Machine-learning estimates.

| compound | space group | functional | interband ε<sub>2</sub> at 1.25 eV |
|---|---|---|---|
| Y<sub>5</sub>PdAl<sub>4</sub> | P4/mmm | ML-r2SCAN | 31.1 |
| BaSrScAl<sub>8</sub>Sn | Cmmm | ML-r2SCAN | 38.0 |
| Mg<sub>8</sub>Zn<sub>31</sub>Pt<sub>2</sub>Rh<sub>7</sub> | P-43m | ML-r2SCAN | 38.2 |
| SrAu<sub>4</sub>Ga<sub>4</sub> | P4<sub>2</sub>/nmc | ML-r2SCAN | 34.7 |
| Zr<sub>2</sub>Pt<sub>4</sub>Ni<sub>3</sub>Si | P-4m2 | ML-r2SCAN | 35.1 |
| SrCa<sub>3</sub>Co | Pm-3m | ML-r2SCAN | 18.9 |
| HfY<sub>3</sub>As<sub>2</sub> | I4mm | ML-r2SCAN | 19.1 |
| Y<sub>3</sub>Zr<sub>2</sub>In<sub>15</sub>Pt<sub>20</sub> | Imm2 | ML-r2SCAN | 32.7 |